The following values are all machine-learning estimates of the named functional's results, rather than calculations or measurements. Some random noise has been added.

We report the ML-hybrid DFT (HSE06) binding energy (positive if they attract) (between neutral defects) for the Co_i–Ni_In complex in CuAu-I ordered GaInAs2 (ordered alloy phase) as 1.6 eV.
Note that the ML-DFT (r2SCAN) segregation energy (final minus initial energy as the dopant leaves the semiconductor interior for the best interface site) for the Pd2Ge/Si(111) interface with bismuth substituting for Si (remark: an idealized interface) is -0.63 eV.
As for interstitial F next to interstitial Pd in zinc-blende SiGe (F-43m, an ordered alloy), the pairing energy (neutral pair from neutral constituents, > 0 is attractive) with ML-hybrid DFT (HSE06) comes out at 1.1 eV.
Note on Cl on Sb's site next to interstitial S in zinc-blende GaSb (F-43m): E_bind (positive means attraction) for neutral pair from neutral constituents with ML-hybrid DFT (HSE06) is 2.09 eV.
Within the ML-DFT (r2SCAN) approximation, the minimum segregation energy (interface minus semiconductor interior, at the most favourable site) for chromium at an interstitial site at the buried interface of ScNi2Ga-covered Si(001) (remark: an idealized interface) takes the value -1.44 eV.
The relaxed film-substrate work of separation obtained with ML-r2SCAN+rVV10 for Cu(111) on MoO2(-101) with 1.2e15 fluorine atoms per square centimetre between them (remark: this method has passed no lab check, and failed one on pairs that react) is about 2.08 J/m2.
Using ML-DFT (r2SCAN), we find that the relaxed work of separation (cost per unit area of detaching the film, with the impurity on the more favourable face) for an overlayer of TiAl(101) on TaB(111) with 0.71 ML of oxygen at the buried interface (remark: not checked against measurements) is 1.09 J/m2.
